Machine-learning estimates, not calculations

* ZrB12(100) on hexagonal GaN(10-10): estimated r2SCAN+rVV10 (remark: this method failed a lab check: work of separation) ideal work of separation (W_sep) 2.8 J m-2
* I4/mcm SrS2(001) on Pm-3m BaSnO3(100): estimated r2SCAN+rVV10 ideal work of separation (W_sep) 0.94 J m-2
* Ibam SiSe2(010) on F-43m TiNiSn(110): estimated r2SCAN+rVV10 ideal work of separation (W_sep) 1.12 J m-2
* CoSi2(111) on Ag2MoO4(111): estimated r2SCAN+rVV10 (remark: this method failed a lab check: work of separation) ideal work of separation (W_sep) 1.49 J m-2
* Pd3S(001) on Ti(0001): estimated r2SCAN+rVV10 ideal work of separation (W_sep) 4.18 J m-2
* Cmcm CrB(021) on P3121 BeF2(10-10): estimated r2SCAN+rVV10 (remark: this method failed a lab check: work of separation) ideal work of separation (W_sep) 0.79 J m-2
* P-6m2 MoP(10-10) on P-62m Pd2Si(10-10): estimated r2SCAN+rVV10 ideal work of separation (W_sep) 2.66 J m-2
* V3Ge(100) on hexagonal NbN(10-10): estimated r2SCAN+rVV10 ideal work of separation (W_sep) 3.14 J m-2